These calculated values have been blurred a little, so none is exact.

System: Se_Sb at the InAs/GaSb(001) interface (1.33·10¹⁴ at./cm²); functional: approximate HSE06; segregation energy from bulk GaSb: about -0.26 eV.
Approximate HSE06 + SOC predicts the electron SBH shift for As in a void of the film (site 1, with 1 Ti, 4 Ge and 4 Si as neighbours) at a contact of amorphous Ti0.50(Si,Ge)0.50 on Si0.5Ge0.5, sample 3 to be about 0.1 eV.
Entry for B substituting for Ge in atomic layer 1 (site 6, coordinated by 1 Ti, 1 Ge and 2 Si) in wide sample 6 of the interface between Si0.5Ge0.5 and amorphous Ti0.50(Si,Ge)0.50: approximate r2SCAN (VASP, relaxed) segregation energy relative to the bulk = 0.2 eV.
Estimated complex binding energy (positive means attraction) for neutral pair from neutral constituents for Sn on In's site next to a vacancy of As in CuAu-I ordered InGaAs2 (P-4m2, an ordered alloy) (approximate HSE06): 0.22 eV.
Estimated shift of the VBO and CBO (Al0.25Ga0.75As − GaAs) for N_As at the Al0.25Ga0.75As/GaAs(001) interface (1.56·10¹⁴ at./cm²) (approximate r2SCAN): 0.05 eV.
For WS2 on SnSe (remark: this method failed a lab check: barrier for holes), we find the approximate r2SCAN+rVV10 with HSE06 band edges VBO (SnSe relative to WS2) to be about 1.12 eV.
The acceptor level (−1/0) above Ev obtained with approximate PBE0 for Zr on the Hf site in HfO2 (Pca2_1, #29) is about 6.20 eV.
The VBO (BiTeBr relative to GeH) obtained with approximate r2SCAN+rVV10 with HSE06 band edges for a bilayer with GeH on top of BiTeBr (remark: unreliable, as it has next to no gap; this method failed a lab check: barrier for holes) is about -1.34 eV.
For the complex binding energy (positive means attraction) for (Al_Si–N_O)^{-1} from Al_Si^{-1} + N_O^{0} for a pair made of N on the O site and Al on the Si site in alpha-quartz SiO2 (P3_221, #154), the approximate HSE06 value is about -0.3 eV.
For the complex binding energy (positive means attraction) for neutral pair from neutral constituents for a pair made of a S-site vacancy and Cl on the S site in zincblende ZnS (F-43m, #216) (remark: the host may rearrange around Cl_S–v_S(0)), the approximate HSE06 value is about 0.82 eV.
Note that the approximate HSE06 [0 0 1] migration barrier for Ge_i diffusion in Si2N2O (Cmc2_1, #36, orthorhombic, charge state +2) is about 0.9 eV.
Approximate HSE06 | a pair made of Si on the Hf site and Ga on the Hf site in HfZrO4 (Pc, #7, ordered mixed crystal) | complex binding energy (positive means attraction) for neutral pair from neutral constituents | about 0.9 eV
If approximate HSE06 is used for a pair made of Sb on the Si site and Sb on the Si site in zincblende SiGe (ordered mixed crystal), the resulting complex binding energy (positive means attraction) for Fermi level at the valence band maximum is -0.62 eV.
For a pair made of Zr on the Hf site and W on the Hf site in m-HfO2, the approximate HSE06 acceptor level (−1/0) above Ev is 5.11 eV.
For S in place of Ge or Si at the interface of Ge on Si(110) (1.59×10¹⁴ per cm²), the approximate r2SCAN segregation energy from bulk Ge is -0.1 eV.
For a pair made of Zr on the Al site and Ga on the Al site in sapphire (Al2O3), the complex binding energy (positive means attraction) for Fermi level at the valence band maximum expected from approximate HSE06 is about 0.01 eV.
